Q: What does ML-r²SCAN shifted to the HSE06 gap give for Ho4O4(BO3)Cl (space group P21/c)?
A: The ideal solar conversion efficiency of a 0.5 micron thick PV cell without phonon-assisted absorption is 0.0 %.

Q: What does ML-r²SCAN+rVV10 shifted to the HSE06 gap give for orthorhombic FrNb4Br11 (space group Pmma)?
A: The ideal solar conversion efficiency of a 0.5 micron thick PV cell without phonon-assisted absorption is 23.0 %.

Q: What does ML-r²SCAN+rVV10 shifted to the HSE06 gap give for orthorhombic Ca2Sb3TeF17 (space group Imm2)?
A: The ideal solar conversion efficiency of a 0.5 micron thick PV cell without phonon-assisted absorption is 0.1 %.

Task: estimate the ML-r²SCAN+rVV10 shifted to the HSE06 gap result for trigonal Y2SnAt2 (space group P-3m1).
Answer: ideal solar conversion efficiency of a 0.5 micron thick PV cell without phonon-assisted absorption 2.3 %

Task: estimate the ML-r²SCAN shifted to the HSE06 gap result for orthorhombic KCu2AuO2 (space group Pnnm).
Answer: ideal solar conversion efficiency of a 0.5 micron thick PV cell without phonon-assisted absorption 9.5 %

Q: What does ML-r²SCAN+rVV10 shifted to the HSE06 gap give for rhombohedral Ba2Cd2SiS6 (space group R3)?
A: The ideal solar conversion efficiency of a 0.5 micron thick PV cell without phonon-assisted absorption is 1.2 %.

Q: What does ML-r²SCAN+U+rVV10 shifted to the HSE06 gap give for triclinic CsK3Li2Fe5Br20 (space group P-1)?
A: The ideal solar conversion efficiency of a 0.5 micron thick PV cell without phonon-assisted absorption is 11.1 %.

Q: What does ML-r²SCAN+rVV10 shifted to the HSE06 gap give for monoclinic C18H36N8O8Se2 (space group P2/m)?
A: The ideal solar conversion efficiency of a 0.5 micron thick PV cell without phonon-assisted absorption is 0.1 %.

Task: estimate the ML-r²SCAN shifted to the HSE06 gap result for orthorhombic NH4ZrCaF7 (space group Pmna).
Answer: ideal solar conversion efficiency of a 0.5 micron thick PV cell without phonon-assisted absorption 0.0 %

Task: estimate the ML-r²SCAN shifted to the HSE06 gap result for marrite (AgPbAsS3).
Answer: ideal solar conversion efficiency of a 0.5 micron thick PV cell without phonon-assisted absorption 13.9 %

Q: What does ML-r²SCAN shifted to the HSE06 gap give for hexagonal Y7RhSe7SF8 (space group P63)?
A: The ideal solar conversion efficiency of a 0.5 micron thick PV cell without phonon-assisted absorption is 15.7 %.

Task: estimate the ML-r²SCAN+rVV10 shifted to the HSE06 gap result for monoclinic VBi4AsSe4S6 (space group P2/m).
Answer: ideal solar conversion efficiency of a 0.5 micron thick PV cell without phonon-assisted absorption 23.4 %